According to ML-r2SCAN and HSE06, NaAuF5 [P-1] has an electronic polarizability α$_{e}$ of 8.5 Å³ per formula unit.
At the ML-r2SCAN and r2SCAN+rVV10 level, monoclinic Pb$_{2}$In$_{3}$PaSe$_{6}$ [#12] shows an electronic polarizability α$_{e}$ of 64.0 Å³ per formula unit.
At the ML-r2SCAN and r2SCAN+rVV10 level, triclinic Sr$_{2}$Mg$_{4}$Al$_{2}$PoTe$_{8}$ [#1] shows an electronic polarizability α$_{e}$ of 76 Å³ per formula unit.
At the ML-r2SCAN+rVV10 and HSE06 level, rhombohedral Sr$_{3}$V(BO$_{3}$)$_{3}$ [#148] shows an electronic polarizability α$_{e}$ of 18.6 Å³ per formula unit.
According to ML-HSE, rhombohedral SrPtF$_{6}$ [#148] has an electronic polarizability α$_{e}$ of 8.9 Å³ per formula unit.
According to ML-HSE, OsHo2NaO6 [P-1, triclinic] has an electronic polarizability α$_{e}$ of 15.6 Å³ per formula unit.
According to ML-HSE, Y2NbGaO6 [I-4] has an electronic polarizability α$_{e}$ of 16.8 Å³ per formula unit.
According to ML-r²SCAN, trigonal KY$_{3}$O$_{4}$F$_{2}$ [#164] has an electronic polarizability α$_{e}$ of 14.6 Å³ per formula unit.